Zr3Ga2 contact to zinc selenide (001) | ML-DFT-r2SCAN | interface energy -0.4 J/m²